- a-SnO2-HfO2-ZnO (29 mol% HfO2 and 10 mol% ZnO, balance SnO2): ML-r²SCAN (remark: a learned potential made the glass) static dielectric constant 16
- a-Au23La13Te64: ML-r²SCAN (remark: a learned potential made the glass) static dielectric constant 29
- amorphous Bi24Te62Se14: ML-r²SCAN (remark: a learned potential made the glass) static dielectric constant 36
- amorphous Sn34Ga25Si24In17 oxide: ML-r²SCAN (remark: a learned potential made the glass) static dielectric constant 11
- a-Al7S26Sb46Te21: ML-r²SCAN (remark: a learned potential made the glass) static dielectric constant 33
- a-La2O3-ZrO2-Al2O3 (35.1 mol% La2O3 and 17.6 mol% Al2O3, balance ZrO2): ML-r²SCAN (remark: a learned potential made the glass) static dielectric constant 21
- amorphous Y43Ti27Hf17Si13 oxide: ML-r²SCAN (remark: a learned potential made the glass) static dielectric constant 19
- amorphous Si45Al32La23 oxide: ML-r²SCAN (remark: a learned potential made the glass) static dielectric constant 10
- a-Si0.85Y0.15OxNy (N/(N+O) = 0.06): ML-r²SCAN (remark: a learned potential made the glass) static dielectric constant 5.7
- a-Ta2O5-ZrO2 (48.1 mol% Ta2O5, balance ZrO2): ML-r²SCAN (remark: a learned potential made the glass) static dielectric constant 20
- amorphous Sn54Ge20Ga15Hf11 oxide: ML-r²SCAN (remark: a learned potential made the glass) static dielectric constant 13
- amorphous Zr35Sc35Ba30 oxide: ML-r²SCAN (remark: a learned potential made the glass) static dielectric constant 18
- a-As8Ge30S52Se10: ML-r²SCAN (remark: a learned potential made the glass) static dielectric constant 8
- amorphous Ge32Se54Te14: ML-r²SCAN (remark: a learned potential made the glass) static dielectric constant 11
- a-Ga0.91Hf0.09O1.545: ML-r²SCAN (remark: a learned potential made the glass) static dielectric constant 12
- amorphous Hf57Nb25Ti18 oxide: ML-r²SCAN (remark: a learned potential made the glass) static dielectric constant 21
- a-GeO2-Y2O3-Al2O3-SiO2 (19.6 mol% Y2O3, 16.2 mol% SiO2 and 15.5 mol% Al2O3, balance GeO2): ML-r²SCAN (remark: a learned potential made the glass) static dielectric constant 10
- a-Ta2O5-Bi2O3-Y2O3-SiO2 (24.6 mol% SiO2, 20.2 mol% Bi2O3 and 13.2 mol% Y2O3, balance Ta2O5): ML-r²SCAN (remark: a learned potential made the glass) static dielectric constant 18
- a-Hf0.57Al0.43OxNy (N/(N+O) = 0.45): ML-r²SCAN (remark: a learned potential made the glass) static dielectric constant 18
- a-HfO2-La2O3-ZrO2-Nb2O5 (29.1 mol% ZrO2, 20.9 mol% La2O3 and 5.7 mol% Nb2O5, balance HfO2): ML-r²SCAN (remark: a learned potential made the glass) static dielectric constant 23
- a-La0.67Al0.33OxNy (N/(N+O) = 0.28): ML-r²SCAN (remark: a learned potential made the glass) static dielectric constant 23
- amorphous Ge49Te19Se32: ML-r²SCAN (remark: a learned potential made the glass) static dielectric constant 25
- amorphous Ni78Si12Ti10 oxide: ML-r²SCAN (remark: a learned potential made the glass) static dielectric constant 12
- amorphous Zr44Ti34Bi22 oxide: ML-r²SCAN (remark: a learned potential made the glass) static dielectric constant 26
- a-Te0.74Ti0.19Ge0.07O2: ML-r²SCAN (remark: a learned potential made the glass) static dielectric constant 22
- a-Si0.7Al0.19Ba0.11OxNy (N/(N+O) = 0.5): ML-r²SCAN (remark: a learned potential made the glass) static dielectric constant 8
- a-Ta2O5-Al2O3-BaO-Nb2O5 (26.6 mol% Ta2O5, 25 mol% Al2O3 and 4.7 mol% Nb2O5, balance BaO): ML-r²SCAN (remark: a learned potential made the glass) static dielectric constant 13
- a-P49Sb19Si32: ML-r²SCAN (remark: a learned potential made the glass) static dielectric constant 16
- amorphous Bi61Pb31Zr8 oxide: ML-r²SCAN (remark: a learned potential made the glass) static dielectric constant 22
- a-Ga7Se23Te70: ML-r²SCAN (remark: a learned potential made the glass) static dielectric constant 31
- a-In0.69Sn0.19Zn0.12O1.535: ML-r²SCAN (remark: a learned potential made the glass) static dielectric constant 16
- a-As63Sb21Te16: ML-r²SCAN (remark: a learned potential made the glass) static dielectric constant 30